Estimated by a model fitted to DFT

When a film of PtGe(001) on TmOI(001) is calculated with ML-estimated r²SCAN+rVV10 (remark: this method failed a lab check: work of separation), the ideal work of separation is 0.43 J m-2. We ran ML-estimated r²SCAN+rVV10 on a film of Pt2B(0001) on Y2BiO2(103) and found that its ideal work of separation is 2.19 J m-2. When a film of Pd4S(100) on monoclinic Ga2O3(100) is calculated with ML-estimated r²SCAN+rVV10 (remark: this method failed a lab check: work of separation), the ideal work of separation is 1.17 J m-2. We ran ML-estimated r²SCAN+rVV10 on a film of Mo(111) on ScB2(10-11) and found that its ideal work of separation is 3.59 J m-2. We ran ML-estimated r²SCAN+rVV10 on a film of YGe(010) on Mg2Si(110) (remark: this method failed a lab check: work of separation) and found that its ideal work of separation is 1.72 J m-2. We ran ML-estimated r²SCAN+rVV10 on a film of Sc5Si3(10-10) on ScAs(100) and found that its ideal work of separation is 1.94 J m-2. When Cu(001)/fluorite-type ThO2(110) is calculated with ML-estimated r²SCAN+rVV10 (remark: this method failed a lab check: a work of adhesion's change between two substrates), the ideal work of separation is 1.03 J m-2. When a film of Nb(110) on LuTaO4(010) is calculated with ML-estimated r²SCAN+rVV10 (remark: this method failed a lab check: work of separation), the ideal work of separation is 1.55 J m-2. We ran ML-estimated r²SCAN+rVV10 on a film of Sc5Si3(10-10) on RhTe(10-10) and found that its ideal work of separation is 2.48 J m-2. We ran ML-estimated r²SCAN+rVV10 on a film of NbTe4(110) on Pt3Si(10-1) and found that its ideal work of separation is 1.23 J m-2. We ran ML-estimated r²SCAN+rVV10 on a film of BaMgF4(010) on Ge(110) and found that its ideal work of separation is 0.42 J m-2. We ran ML-estimated r²SCAN+rVV10 on Pm-3m TmIn3(110) on Pm-3m Sc3InN(100) and found that its ideal work of separation is 2.08 J m-2. When a film of AgLaOS(001) on Cu2ZnSiTe4(001) is calculated with ML-estimated r²SCAN+rVV10, the ideal work of separation is 1.18 J m-2. When a film of Gd2Ti2O7(110) on ScTaO4(110) is calculated with ML-estimated r²SCAN+rVV10, the ideal work of separation is 1.57 J m-2. We ran ML-estimated r²SCAN+rVV10 on a film of Al(111) on PrH2(111) and found that its ideal work of separation is 1.36 J m-2. When Au(111)/ilmenite-type MgTiO3(10−14) is calculated with ML-estimated r²SCAN+rVV10 (remark: this method failed a lab check: a work of adhesion's change between two substrates), the ideal work of separation is 0.68 J m-2.